{"formula": "strontium indium rhodium oxide Sr3InRhO6", "sg": "R-3c, rhombohedral", "case": "F dopant on an O site (FO)", "xc": "ML-r2SCAN with HSE06 band edges", "remark": "further charges may be stable", "(0/+1) defect level above the top of the valence band [eV]": 2.31}
{"formula": "GaAs0.75P0.25/Hg0.0625Mg0.9375S heterojunction on a (001) GaAs substrate", "xc": "ML-HSE06 + SOC", "remark": "this method failed a lab check", "band offset CBM(second layer) − CBM(first layer) [eV]": 0.06}
{"formula": "Nb2AgS4 homobilayer", "xc": "ML-r2SCAN+rVV10", "remark": "this method failed a lab check", "reversible work of separation per unit interface area [J/m2]": 0.406}
{"formula": "CaTiWO6", "sg": "P-31c", "xc": "ML-r²SCAN", "remark": "without LO-TO splitting", "top zone-centre optical mode [cm^-1]": 800}
{"formula": "Br-doped Rh at 900 K", "xc": "ML-r²SCAN", "grain-boundary segregation free energy ΔG_seg [eV]": -1.35}
{"formula": "Im-3m V(100) covered by Fm-3m BaF2(110)", "xc": "ML-r2SCAN+rVV10", "remark": "this method failed a lab check", "work of separation (WoS) [J/m2]": 1.01}
{"formula": "W0.76Y0.18La0.06O2.64 glass", "xc": "ML-r2SCAN+rVV10", "remark": "a learned potential made the glass", "formation energy per atom (E_form) [eV per atom]": -2.57}
{"formula": "Y4N3", "sg": "C2/m", "case": "(20-1) surface", "xc": "ML-r²SCAN", "E_ads(H) from r2SCAN [eV]": -1.26}
{"formula": "Sr0.81C0.1N0.09 glass (density 2.417 g/cm³)", "xc": "ML-r2SCAN+rVV10", "remark": "a learned potential made the glass", "formation energy per atom (E_form) [eV per atom]": -0.06}
{"formula": "Sr2InGaO5", "sg": "Imma", "case": "O vacancy", "xc": "ML-HSE06", "remark": "further charges may be stable", "(0/+1) defect level above the top of the valence band [eV]": 2.41}
{"formula": "Mg2NiWO6", "sg": "C2/c", "xc": "ML-r2SCAN+U, with HSE06's ε∞", "static k value": 12.7}
{"formula": "rubidium lead potassium bromide Rb6Pb5KBr18", "sg": "P4122, tetragonal", "xc": "ML-r2SCAN+rVV10", "estimated energy band gap [eV]": 0.00}
{"formula": "La6Li3Mg9MnZn", "sg": "P1, triclinic", "xc": "ML-r²SCAN", "plasma frequency [eV]": 1.81}
{"formula": "Cs2O12SnTe3", "sg": "R-3m, rhombohedral", "xc": "ML-r²SCAN", "modulus of rigidity (G) [GPa]": 81}
{"formula": "Ca5N2Se2", "sg": "C2/m, monoclinic", "xc": "ML-r²SCAN", "ΔH_f [eV per atom]": -1.50}
{"formula": "orthorhombic HoO3Rh", "xc": "ML-r²SCAN", "electron band mass [m0]": 2.42}
{"formula": "β-Al0.75Ga1.25O3/β-Al0.75In0.25GaO3 heterojunction on a (010) β-Al0.5Ga1.5O3 substrate", "xc": "an ML model of a dielectric-dependent hybrid + SOC", "remark": "this method failed a lab check", "band offset CBM(second layer) − CBM(first layer) [eV]": -0.30}
{"formula": "P3121 Te(10-10)/Pnna SnWO4(010)", "xc": "ML-r2SCAN+rVV10 with HSE06 band edges", "band offset VBM(film) − VBM(substrate) [eV]": 0.95}
{"formula": "N2Rb2Te", "sg": "C2/c, monoclinic", "xc": "ML-HSE06", "estimated energy band gap [eV]": 2.41}
{"formula": "β-Ga2O3/β-Al1.5Ga0.5O3 heterojunction on a (010) β-AlIn0.5Ga0.5O3 substrate", "xc": "an ML model of a dielectric-dependent hybrid + SOC", "remark": "this method failed a lab check", "band offset VBM(first layer) − VBM(second layer) [eV]": 0.16}
{"formula": "V5B2As", "sg": "I4/mcm", "case": "(001) surface", "xc": "ML-RPBE", "adsorption energy of atomic oxygen at the GGA-RPBE level [eV]": -2.77}
{"formula": "Sr0.54La0.23Al0.23O1.23 glass", "xc": "ML-r2SCAN+rVV10", "remark": "a learned potential made the glass", "density [g/cc]": 4.69}
{"formula": "TaPdTe3 homobilayer", "xc": "ML-r2SCAN+rVV10", "remark": "this method failed a lab check", "reversible work of separation per unit interface area [J/m2]": 0.366}
{"formula": "GeSiO4", "sg": "P3121", "case": "F on O's site", "xc": "ML-r2SCAN with HSE06 band edges", "remark": "further charges may be stable", "(0/+1) defect level above the top of the valence band [eV]": 4.32}
{"formula": "monolayer PdS2 on TiSe2", "xc": "ML-r2SCAN+rVV10", "W_ad (unrelaxed) [J/m2]": 0.28}
{"formula": "calcium phosphide CaP2", "sg": "I4122, tetragonal", "xc": "ML-r²SCAN", "bulk modulus B_0 [GPa]": 43.4}
{"formula": "Mg3CdV4F16", "sg": "Immm", "case": "(110) surface", "xc": "ML-r2SCAN+U", "surface energy per unit area [J/m2]": 0.78}
{"formula": "YRhTl", "sg": "Cmcm", "xc": "ML-r²SCAN", "modulus of rigidity (G) [GPa]": 32.2}
{"formula": "single-layer SnS2/graphite", "xc": "ML-r2SCAN+rVV10", "W_ad (unrelaxed) [J/m2]": 0.28}
{"formula": "Zr0.46Y0.4Al0.14O1.73 glass", "xc": "ML-r2SCAN+rVV10", "remark": "a learned potential made the glass", "formation energy per atom (E_form) [eV per atom]": -3.70}
{"formula": "P4/nmm LaOBr(001)/Pnma CaSnO3(001), lattice match 3", "xc": "ML-r2SCAN+rVV10 with HSE06 band edges", "band offset VBM(film) − VBM(substrate) [eV]": -0.15}
{"formula": "Ca4Al2Si2O11", "sg": "C2", "case": "B on Si's site", "xc": "ML-HSE06", "remark": "further charges may be stable", "(0/+1) defect level above the top of the valence band [eV]": 0.58}